Output of a DFT surrogate for materials that may not exist:

[ML-r2SCAN+rVV10] amorphous Mg–Ti–S (66 at.% Mg, 10 at.% Ti and 24 at.% S) (remark: a learned potential made the glass): elastic modulus = 50.5 GPa
[ML-r2SCAN+rVV10] amorphous BaScZrYOx (Ba:Sc:Zr:Y = 68:18:11:3) (remark: a learned potential made the glass): elastic modulus = 51.3 GPa
[ML-r2SCAN+rVV10] amorphous Nb–Se (23 at.% Nb and 77 at.% Se) (remark: a learned potential made the glass): elastic modulus = 22.0 GPa
[ML-r2SCAN+rVV10] amorphous SnZnGaMgOx (Sn:Zn:Ga:Mg = 44:40:9:7) (remark: a learned potential made the glass): elastic modulus = 118 GPa
[ML-r2SCAN+rVV10] amorphous Hf-Nb-O-N (cation ratio Hf:Nb = 89:11, N/(N+O) = 0.5) (remark: a learned potential made the glass): elastic modulus = 164 GPa
[ML-DFT (r2SCAN)] amorphous Co–P–N (49 at.% Co, 41 at.% P and 10 at.% N) (remark: a learned potential made the glass; the modulus is about 15% above a fully relaxed glass's): elastic modulus = 157 GPa
[ML-r2SCAN+rVV10] amorphous Ge–Si–Sb–Te (24 at.% Ge, 45 at.% Si, 6 at.% Sb and 25 at.% Te) (remark: a learned potential made the glass): elastic modulus = 55 GPa
[ML-r2SCAN+rVV10] amorphous Hf-Sr-O-N (cation ratio Hf:Sr = 55:45, N/(N+O) = 0.5) (remark: a learned potential made the glass): elastic modulus = 87 GPa
[ML-DFT (r2SCAN)] amorphous Ca–Hf–B (60 at.% Ca, 18 at.% Hf and 22 at.% B) (remark: a learned potential made the glass; the modulus is about 15% above a fully relaxed glass's): elastic modulus = 25.2 GPa
[ML-r2SCAN+rVV10] amorphous Al-Zr-O-N (cation ratio Al:Zr = 79:21, N/(N+O) = 0.53) (remark: a learned potential made the glass): elastic modulus = 180 GPa
[ML-r2SCAN+rVV10] amorphous Al35Ta29Co18Mg18 oxynitride with 8% N (remark: a learned potential made the glass): elastic modulus = 123 GPa
[ML-r2SCAN+rVV10] amorphous Fe–B (56 at.% Fe and 44 at.% B, density 1.956 g/cm³) (remark: a learned potential made the glass): elastic modulus = 223 GPa
[ML-DFT (r2SCAN)] amorphous Zr–Na–Cu (65 at.% Zr, 24 at.% Na and 11 at.% Cu) (remark: a learned potential made the glass; the modulus is about 15% above a fully relaxed glass's): elastic modulus = 41.6 GPa
[ML-r2SCAN+rVV10] amorphous Ga–Al–S (32 at.% Ga, 8 at.% Al and 60 at.% S) (remark: a learned potential made the glass): elastic modulus = 43.7 GPa
[ML-r2SCAN+rVV10] amorphous Ta65B35 oxide (remark: a learned potential made the glass): elastic modulus = 76 GPa
[ML-r2SCAN+rVV10] amorphous Zr96Al4 oxide (remark: a learned potential made the glass): elastic modulus = 141 GPa
[ML-r2SCAN+rVV10] amorphous Zn72Co15Si13 oxide (remark: a learned potential made the glass): elastic modulus = 88 GPa
[ML-DFT (r2SCAN)] amorphous Co70P24B6 (remark: a learned potential made the glass; the modulus is about 15% above a fully relaxed glass's): elastic modulus = 173 GPa
[ML-DFT (r2SCAN)] amorphous Ni56P27B17 (remark: a learned potential made the glass; the modulus is about 15% above a fully relaxed glass's): elastic modulus = 134 GPa
[ML-r2SCAN+rVV10] amorphous Si0.203C0.797:H (21 at.% H, density 2.399 g/cm³) (remark: a learned potential made the glass): elastic modulus = 208 GPa
[ML-r2SCAN+rVV10] amorphous Hf33Zr32Fe31La4 oxide (remark: a learned potential made the glass): elastic modulus = 125 GPa
[ML-r2SCAN+rVV10] amorphous TeYOx (Te:Y = 71:29) (remark: a learned potential made the glass): elastic modulus = 50.1 GPa
[ML-r2SCAN+rVV10] amorphous Sr–P–Se–S (30 at.% Sr, 24 at.% P, 17 at.% Se and 29 at.% S) (remark: a learned potential made the glass): elastic modulus = 31.7 GPa
[ML-r2SCAN+rVV10] amorphous Hf-Al-Si-O-N (cation ratio Hf:Al:Si = 54:30:16, N/(N+O) = 0.15) (remark: a learned potential made the glass): elastic modulus = 147 GPa